Estimated by a model fitted to DFT

With surrogate r2SCAN+rVV10, we obtain for the Co (0001)/OsB2 (210) interface (remark: this method has passed no lab check, and failed one on pairs that react) a work of interfacial separation per unit area of 3.68 J/m².
With surrogate r2SCAN+rVV10, we obtain for P4/nmm LaOF(101) on F-43m AlP(110) an interface separation energy of 1.15 J/m².
Calculations on SiTe2 (0001) on a Ca3SiO (100) substrate with surrogate r2SCAN+rVV10 (remark: this method failed a lab check: work of separation) yield an interface separation energy of 1.27 J/m².
With surrogate r2SCAN+rVV10, we obtain for V2GaC (0001) on a CaPtF6 (01-12) substrate (remark: this method failed a lab check: work of separation) an interface separation energy of 4.75 J/m².
Calculations on FeNi3 (110) on a HfRu (100) substrate with surrogate r2SCAN+rVV10 yield an interface separation energy of 4.42 J/m².
With surrogate r2SCAN+rVV10, we obtain for Ti2O (0001) on a VN (100) substrate an interface separation energy of 4.31 J/m².
With surrogate r2SCAN+rVV10, we obtain for LiGa (111) on a K (111) substrate an interface separation energy of 0.53 J/m².
Calculations on P6322 Ni3N(11-21) on P63/mmc Re(0001) with surrogate r2SCAN+rVV10 yield an interface separation energy of 4.79 J/m².
Calculations on P4/mmm TiAl(001) on Fm-3m MgO(100) with surrogate r2SCAN+rVV10 (remark: this method failed a lab check: work of separation) yield an interface separation energy of 1.03 J/m².
With surrogate r2SCAN+rVV10, we obtain for Xe (111) on an Ag5SbS4 (110) substrate an interface separation energy of 0.19 J/m².
Calculations on LuIr2 (110) on a Ca2Ge (011) substrate with surrogate r2SCAN+rVV10 (remark: this method failed a lab check: work of separation) yield an interface separation energy of 2.69 J/m².
With surrogate r2SCAN+rVV10, we obtain for LaBO3 (011) on a Mg2GeO4 (111) substrate an interface separation energy of 2.25 J/m².
With surrogate r2SCAN+rVV10, we obtain for the Ca (111)/graphite-structured C (0001) interface (remark: this method failed its lab check) a work of interfacial separation per unit area of 0.73 J/m².
With surrogate r2SCAN+rVV10, we obtain for cubic La (100) on a ZnTe (110) substrate (remark: this method failed a lab check: work of separation) an interface separation energy of 1.74 J/m².
Calculations on NiS (02-21) on a MoP (10-10) substrate with surrogate r2SCAN+rVV10 yield an interface separation energy of 1.47 J/m².
Calculations on BaZrN2 (001) on a BiOCl (001) substrate with surrogate r2SCAN+rVV10 yield an interface separation energy of 0.52 J/m².
With surrogate r2SCAN+rVV10, we obtain for Pm-3m CoGa(110) on I41/amd YSi2(103) an interface separation energy of 2.34 J/m².
Calculations on I4/mmm Pt2Si(100) on R-3 MgTiO3(01-12) with surrogate r2SCAN+rVV10 (remark: this method failed a lab check: work of separation) yield an interface separation energy of 1.25 J/m².
Calculations on VN (100) on a Mg3Sb2 (10-11) substrate with surrogate r2SCAN+rVV10 (remark: this method failed a lab check: work of separation) yield an interface separation energy of 0.78 J/m².
With surrogate r2SCAN+rVV10, we obtain for CoAl2O4 (100) on a LiF (100) substrate an interface separation energy of 0.69 J/m².
Calculations on TaO2 (101) on a Th (110) substrate with surrogate r2SCAN+rVV10 yield an interface separation energy of 2.03 J/m².
With surrogate r2SCAN+rVV10, we obtain for YZn (110) on an Al (111) substrate an interface separation energy of 2.24 J/m².
Calculations on KI (100) on a RuP2 (010) substrate with surrogate r2SCAN+rVV10 yield an interface separation energy of 0.41 J/m².
With surrogate r2SCAN+rVV10, we obtain for Pb (100) on an InTe (100) substrate an interface separation energy of 0.64 J/m².
With surrogate r2SCAN+rVV10, we obtain for Pt2Ge3 (201) on a ScAlN2 (010) [wurtzite (10-10)] substrate (remark: this method failed a lab check: work of separation) an interface separation energy of 2.39 J/m².
With surrogate r2SCAN+rVV10, we obtain for Sr (10-11) on a SmRh (110) substrate an interface separation energy of 1.57 J/m².
With surrogate r2SCAN+rVV10, we obtain for Fddd TiSi2(010) on F-43m CdS(100) (remark: this method failed a lab check: work of separation) an interface separation energy of 1.35 J/m².
Calculations on TiAl (101) on a TiIr3 (111) substrate with surrogate r2SCAN+rVV10 yield an interface separation energy of 5.52 J/m².
With surrogate r2SCAN+rVV10, we obtain for the Pt3Sn (111)/MgSiN2 (100) interface (remark: this method failed its lab check) a work of interfacial separation per unit area of 2.17 J/m².
Calculations on Fm-3m Cu(100) on Pm-3m HfIr3(100) with surrogate r2SCAN+rVV10 yield an interface separation energy of 4.2 J/m².
With surrogate r2SCAN+rVV10, we obtain for SrHg (100) on a CaSe (100) substrate (remark: this method failed a lab check: work of separation) an interface separation energy of 0.53 J/m².
Calculations on TlInSe2 (211) on an InP (100) substrate with surrogate r2SCAN+rVV10 yield an interface separation energy of 0.77 J/m².